Approximate values: calculated results with some random noise added.

Result for vacancy-assisted diffusion of substitutional tantalum on nickel sites in Ni, approximate r²SCAN level, activation energy for diffusion (Ea): 2.66 eV.
The approximate HSE06 (−1/−2) CTL below the CBM for Ca on Al's site next to Zn on Al's site in α-Al2O3 (R-3c) is 5.8 eV.
In the approximate r²SCAN description of S in place of As at the interface of Al0.5Ga0.5As on GaAs(001) (1.56×10¹⁴ per cm²), the ΔE_seg (Al0.5Ga0.5As bulk → interface) is 0.07 eV.
What does approximate HSE06 give for the binding energy Eb for EF = Ev + Eg/2 (> 0 is attractive) of a defect pair of a gallium antisite on the zinc site and a hydrogen interstitial in InGaZnO4 (P2/m, modeled as an ordered alloy)? about -0.18 eV.
If approximate r2SCAN+rVV10 with HSE06 band edges is used for the YOI/Mo0.25W0.75Se2 vdW heterojunction, the resulting CBO (YOI relative to Mo0.25W0.75Se2) is 0.9 eV.
If approximate HSE06 is used for a defect pair of a magnesium atom occupying a hafnium lattice site and an yttrium atom occupying a hafnium lattice site in ordered Hf0.5Zr0.5O2 (Pc, modeled as an ordered alloy) (remark: the host may rearrange around Mg_Hf–Y_Hf(+1); Mg_Hf–Y_Hf can rearrange into a lower defect; the host may rearrange around Mg_Hf(+1); a lower state of Mg_Hf(+1) may be missing), the resulting binding energy Eb for Mg_{Hf}^{+1} + Y_{Hf}^{0} -> (Mg_{Hf}-Y_{Hf})^{+1} (> 0 is attractive) is 1.10 eV.
[approximate r2SCAN+rVV10 with HSE06 band edges] The VBO (CdBr2 relative to YOBr) for the YOBr/CdBr2 vdW heterojunction (remark: this method failed a lab check: barrier for holes) is 0.5 eV.
Modelling a defect pair of a nitrogen atom occupying a sulfur lattice site and a vacancy on the sulfur sublattice in 2H-WS2 (P63/mmc) with approximate r²SCAN, one finds that the lowest total energy found for defects 4.44 Å apart minus that of the nearest pair in the -1 charge state is about -0.02 eV.
For a defect pair of a carbon atom occupying an oxygen lattice site and a vacancy on the oxygen sublattice in polar orthorhombic HfO2 (Pca21) (remark: the host may rearrange around C_O–v_O(+8); C_O–v_O(+8) may not be converged; the host may rearrange around C_O–v_O(+6); C_O–v_O(+6) may not be converged), approximate HSE06 gives the (+8/+6) CTL above the VBM as about 1.2 eV.
The approximate r2SCAN+rVV10 with HSE06 band edges value of the CBO (CdSnP2 relative to CaZrO3) for a film of CdSnP2(100) on CaZrO3(010) is -1.9 eV.
Approximate r²SCAN energy of the highest-lying transition state in which the impurity atom moves for vacancy-assisted diffusion of substitutional fluorine on oxygen sites in rutile GeO2 (P42/mnm, charge state +3) (remark: The guest and the vacancy have formal charges of one sign, so they may repel, and be kept together only by the definition): 1.6 eV.
The table lists the approximate PBE0 metastable (+5/+4) CTL above the VBM for C on O's site next to Hf on In's site in bixbyite In2O3 (Ia-3) (remark: the host may rearrange around C_O–Hf_In(+5); C_O–Hf_In(+5) may not be converged) as about 2.03 eV.
Density functional theory with approximate r²SCAN puts the E_form(vacancy) for vacancy-assisted diffusion of substitutional rhenium on silver sites in Ag (remark: The lowest form has the vacancy as far from the guest as the definition allows, so they may repel, and be kept together only by the definition) at 0.89 eV.
Approximate r2SCAN+rVV10 with HSE06 band edges | the LaSn3(100)/MgTi2O5(001) interface (remark: this method failed a lab check: a barrier's change between two metals on one substrate) | n-SBH | about 0.54 eV
The (−4/−5) CTL above the VBM that approximate r²SCAN assigns to a defect pair of an aluminum atom occupying a hafnium lattice site and a tantalum atom occupying a hafnium lattice site in ordered Hf0.5Zr0.5O2 (Pc, modeled as an ordered alloy) (remark: some electrons of Al_Hf–Ta_Hf(-4) may be the host's own; Al_Hf–Ta_Hf(-4) may not be converged; some electrons of Al_Hf–Ta_Hf(-5) may be the host's own; Al_Hf–Ta_Hf(-5) may not be converged) is about 4.8 eV.
The approximate r²SCAN value of the upper bound on the migration barrier in the (0 1 0) plane for diffusion of interstitial silicon in polar orthorhombic HfO2 (Pca21, charge state +4) is 2.24 eV.
